Estimated by a model fitted to DFT

{"formula": "zincblende GaAs", "case": "Li in an interstitial position adjacent to Ca replacing Ga", "xc": "estimated HSE", "binding energy of the complex for Fermi energy at mid-gap (positive if bound) [eV]": 0.43}
{"formula": "monoclinic HfO2", "case": "Si replacing Hf adjacent to As replacing Hf", "xc": "surrogate HSE", "remark": "shallow levels aren't counted", "(1-/3-) level relative to the valence band maximum [eV]": 4.8}
{"formula": "wurtzite AlN", "case": "Cl replacing N adjacent to an Al-on-N antisite", "xc": "ML-HSE", "binding energy of the complex for Fermi energy at the valence band edge (positive if bound) [eV]": -2.64}
{"formula": "θ-Al2O3", "sg": "C2/m, no. 12", "case": "V_O-mediated I_O diffusion, 1+ charge state", "xc": "surrogate r²SCAN", "migration barrier [eV]": 4.28}
{"formula": "3C-SiC", "case": "vanadium in an interstitial position adjacent to B replacing C", "xc": "ML-estimated HSE", "binding energy of the complex for B_C^{1-} + vanadium_i^{2+} -> (B_C-vanadium_i)^{1+} (positive if bound) [eV]": 1.88}
{"formula": "alpha-quartz SiO2", "sg": "P3221", "case": "Li on Si's site next to Zn on Si's site", "xc": "surrogate HSE", "remark": "shallow levels aren't counted", "(1-/2-) level relative to the valence band maximum [eV]": 3.39}
{"formula": "beta-Ga2O3", "sg": "C2/m", "case": "As on O's site next to Ti on Ga's site", "xc": "surrogate HSE", "remark": "shallow levels aren't counted", "(1+/0) level relative to the valence band maximum [eV]": 2.08}
{"formula": "monoclinic ZrO2", "sg": "P21/c", "case": "Cu on Zr's site next to interstitial O", "xc": "surrogate HSE", "remark": "shallow levels aren't counted", "(0/1-) level relative to the valence band maximum [eV]": 1.4}
{"formula": "diamond cubic Si", "sg": "Fd-3m", "case": "Pd on Si's site next to interstitial Li", "xc": "estimated HSE", "remark": "shallow levels aren't counted", "(1+/0) level relative to the valence band maximum [eV]": 0.49}
{"formula": "2H-WSe2", "sg": "P63/mmc", "case": "Si on W's site next to interstitial vanadium (V, which isn't a vacancy)", "xc": "estimated HSE", "binding energy of the complex for neutral pair from neutral constituents (positive if bound) [eV]": 2.97}
{"formula": "C", "sg": "Fd-3m, no. 227", "case": "F on a lattice site adjacent to Al on a lattice site", "xc": "surrogate HSE", "binding energy of the complex for neutral pair from neutral constituents (positive if bound) [eV]": 6.47}
{"formula": "zincblende Si0.5Ge0.5", "case": "vanadium replacing Ge adjacent to N replacing Ge, an ordered alloy", "xc": "ML-predicted HSE", "binding energy of the complex for Fermi energy at mid-gap (positive if bound) [eV]": 0.54}
{"formula": "β-Si3N4", "sg": "P6_3/m, no. 176", "case": "Nb replacing Si adjacent to Al replacing Si", "xc": "ML-HSE", "remark": "shallow levels aren't counted", "(1-/2-) level relative to the valence band maximum [eV]": 4.74}
{"formula": "BAs", "sg": "F-43m", "case": "Ni migration by the vacancy mechanism, zinc-blende, on B's site, paired with a vacancy of B, charge -2", "xc": "surrogate r²SCAN", "migration barrier [eV]": 3.43}
{"formula": "wurtzite GaN", "case": "Ni in an interstitial position adjacent to Sn replacing Ga", "xc": "ML-HSE", "binding energy of the complex for Sn_Ga^{1+} + Ni_i^{0} -> (Sn_Ga-Ni_i)^{1+} (positive if bound) [eV]": 0.05}
{"formula": "fluorite-type CaF2", "sg": "Fm-3m, no. 225", "case": "Br interstitial migration, 1+ charge state", "xc": "estimated r²SCAN", "migration barrier [eV]": 1.11}
{"formula": "rhombohedral LaAlO3", "sg": "R-3c", "case": "Fe on Al's site next to Ge on La's site", "xc": "surrogate HSE", "binding energy of the complex for Fe_Al^{1-} + Ge_La^{1+} -> (Fe_Al-Ge_La)^{0} (positive if bound) [eV]": 0.51}
{"formula": "cuprite (Cu2O)", "case": "F in an interstitial position adjacent to C replacing O", "xc": "ML-predicted HSE", "remark": "shallow levels aren't counted", "(0/1-) level relative to the valence band maximum [eV]": 0.95}
{"formula": "wurtzite ZnO", "sg": "P63mc", "case": "In on Zn's site next to interstitial Zn", "xc": "ML-estimated HSE", "remark": "shallow levels aren't counted", "(3+/1+) level relative to the valence band maximum [eV]": 2.22}
{"formula": "bixbyite In2O3", "sg": "Ia-3", "case": "F on O's site next to Ga on O's site", "xc": "surrogate HSE", "remark": "shallow levels aren't counted", "(2+/1+) level relative to the valence band maximum [eV]": 1.81}